{"formula": "amorphous In6Sb4W90", "xc": "ML-r²SCAN with HSE06's shift", "remark": "a learned potential made the glass; this method failed a lab check", "estimated optical band gap (Tauc) [eV]": 2.78}
{"formula": "amorphous Se-Ge-As (40 at.% Ge and 7 at.% As, balance Se)", "xc": "ML-r²SCAN with HSE06's shift", "remark": "a learned potential made the glass; this method failed a lab check", "estimated optical band gap (Tauc) [eV]": 1.13}
{"formula": "amorphous indium tantalum oxide (In0.55Ta0.45O1.95)", "xc": "ML-r²SCAN with HSE06's shift", "remark": "a learned potential made the glass; this method failed a lab check", "estimated optical band gap (Tauc) [eV]": 3.96}
{"formula": "amorphous Pb50Zr32Te10Y8 oxide", "xc": "ML-r²SCAN with HSE06's shift", "remark": "a learned potential made the glass; this method failed a lab check", "estimated optical band gap (Tauc) [eV]": 3.13}
{"formula": "amorphous titanium zirconium yttrium oxide (Ti0.69Zr0.19Y0.12O1.94)", "xc": "ML-r²SCAN with HSE06's shift", "remark": "a learned potential made the glass; this method failed a lab check", "estimated optical band gap (Tauc) [eV]": 4.15}
{"formula": "amorphous aluminum lanthanum hafnium oxide (Al0.37La0.38Hf0.25O1.625)", "xc": "ML-r²SCAN with HSE06's shift", "remark": "a learned potential made the glass; this method failed a lab check", "estimated optical band gap (Tauc) [eV]": 5.67}
{"formula": "amorphous Al58Y27Si15 oxynitride with 30% N", "xc": "ML-r²SCAN with HSE06's shift", "remark": "a learned potential made the glass; this method failed a lab check", "estimated optical band gap (Tauc) [eV]": 4.61}
{"formula": "amorphous Si31Y9.9Mg2.2O13.1N43.9", "xc": "ML-r²SCAN with HSE06's shift", "remark": "a learned potential made the glass; this method failed a lab check", "estimated optical band gap (Tauc) [eV]": 4.26}
{"formula": "amorphous Hf57Zr26Lu17 oxide", "xc": "ML-r²SCAN with HSE06's shift", "remark": "a learned potential made the glass; this method failed a lab check", "estimated optical band gap (Tauc) [eV]": 5.31}
{"formula": "amorphous (Si0.66Zr0.29Ti0.05)O2", "xc": "ML-r²SCAN with HSE06's shift", "remark": "a learned potential made the glass; this method failed a lab check", "estimated optical band gap (Tauc) [eV]": 5.22}
{"formula": "amorphous Al46Sr29Hf25 oxide", "xc": "ML-r²SCAN with HSE06's shift", "remark": "a learned potential made the glass; this method failed a lab check", "estimated optical band gap (Tauc) [eV]": 5.61}
{"formula": "amorphous Zr25Si9.7O56.8N8.5", "xc": "ML-r²SCAN with HSE06's shift", "remark": "a learned potential made the glass; this method failed a lab check", "estimated optical band gap (Tauc) [eV]": 4.20}
{"formula": "amorphous Ag29Se29S42", "xc": "ML-r²SCAN with HSE06's shift", "remark": "a learned potential made the glass; this method failed a lab check", "estimated optical band gap (Tauc) [eV]": 0.84}
{"formula": "amorphous Al79Sr21 oxide", "xc": "ML-r²SCAN with HSE06's shift", "remark": "a learned potential made the glass; this method failed a lab check", "estimated optical band gap (Tauc) [eV]": 5.40}
{"formula": "amorphous Y-Nb-O (cation ratio Y:Nb = 87:13)", "xc": "ML-r²SCAN with HSE06's shift", "remark": "a learned potential made the glass; this method failed a lab check", "estimated optical band gap (Tauc) [eV]": 4.60}
{"formula": "amorphous Mo82Ge10Nb8 oxide", "xc": "ML-r²SCAN with HSE06's shift", "remark": "a learned potential made the glass; this method failed a lab check", "estimated optical band gap (Tauc) [eV]": 3.95}
{"formula": "amorphous Si56B27Ag17 oxide", "xc": "ML-r²SCAN with HSE06's shift", "remark": "a learned potential made the glass; this method failed a lab check", "estimated optical band gap (Tauc) [eV]": 5.36}
{"formula": "amorphous Si20.6Al10.5Y5.7Zr3.6O33.4N26.2", "xc": "ML-r²SCAN with HSE06's shift", "remark": "a learned potential made the glass; this method failed a lab check", "estimated optical band gap (Tauc) [eV]": 4.05}
{"formula": "amorphous Se-Te-Ge (39 at.% Te and 15 at.% Ge, balance Se)", "xc": "ML-r²SCAN with HSE06's shift", "remark": "a learned potential made the glass; this method failed a lab check", "estimated optical band gap (Tauc) [eV]": 0.97}
{"formula": "amorphous hafnium lanthanum oxide (Hf0.55La0.45O1.775)", "xc": "ML-r²SCAN with HSE06's shift", "remark": "a learned potential made the glass; this method failed a lab check", "estimated optical band gap (Tauc) [eV]": 5.43}
{"formula": "amorphous hafnium zirconium tantalum oxide (Hf0.52Zr0.36Ta0.12O2.06)", "xc": "ML-r²SCAN with HSE06's shift", "remark": "a learned potential made the glass; this method failed a lab check", "estimated optical band gap (Tauc) [eV]": 5.01}
{"formula": "amorphous Si59K26B10Na5 oxide", "xc": "ML-r²SCAN with HSE06's shift", "remark": "a learned potential made the glass; this method failed a lab check", "estimated optical band gap (Tauc) [eV]": 6.22}
{"formula": "amorphous Hf-Zr-Al-O (cation ratio Hf:Zr:Al = 80:17:3)", "xc": "ML-r²SCAN with HSE06's shift", "remark": "a learned potential made the glass; this method failed a lab check", "estimated optical band gap (Tauc) [eV]": 5.34}
{"formula": "amorphous Ta88Sr12 oxynitride with 44% N", "xc": "ML-r²SCAN with HSE06's shift", "remark": "a learned potential made the glass; this method failed a lab check", "estimated optical band gap (Tauc) [eV]": 3.28}
{"formula": "amorphous Pb23Sb26Te51", "xc": "ML-r²SCAN with HSE06's shift", "remark": "a learned potential made the glass; this method failed a lab check", "estimated optical band gap (Tauc) [eV]": 0.73}
{"formula": "amorphous Ge-Ga-Ta-O (cation ratio Ge:Ga:Ta = 79:15:6)", "xc": "ML-r²SCAN with HSE06's shift", "remark": "a learned potential made the glass; this method failed a lab check", "estimated optical band gap (Tauc) [eV]": 4.64}
{"formula": "amorphous Te-Se-As (41 at.% Se and 7 at.% As, balance Te)", "xc": "ML-r²SCAN with HSE06's shift", "remark": "a learned potential made the glass; this method failed a lab check", "estimated optical band gap (Tauc) [eV]": 0.71}
{"formula": "amorphous 46.3SiO2·22Al2O3·31.7BaO", "xc": "ML-r²SCAN with HSE06's shift", "remark": "a learned potential made the glass; this method failed a lab check", "estimated optical band gap (Tauc) [eV]": 6.07}
{"formula": "amorphous S-Ge-Sb (26 at.% Ge and 17 at.% Sb, balance S)", "xc": "ML-r²SCAN with HSE06's shift", "remark": "a learned potential made the glass; this method failed a lab check", "estimated optical band gap (Tauc) [eV]": 1.51}
{"formula": "amorphous Se-Ge-S-Te (24 at.% Ge, 7 at.% S and 5 at.% Te, balance Se)", "xc": "ML-r²SCAN with HSE06's shift", "remark": "a learned potential made the glass; this method failed a lab check", "estimated optical band gap (Tauc) [eV]": 1.67}
{"formula": "amorphous (Ti0.79Si0.21)O2", "xc": "ML-r²SCAN with HSE06's shift", "remark": "a learned potential made the glass; this method failed a lab check", "estimated optical band gap (Tauc) [eV]": 4.16}
{"formula": "amorphous Hf60Zr40 oxynitride with 52% N", "xc": "ML-r²SCAN with HSE06's shift", "remark": "a learned potential made the glass; this method failed a lab check", "estimated optical band gap (Tauc) [eV]": 3.05}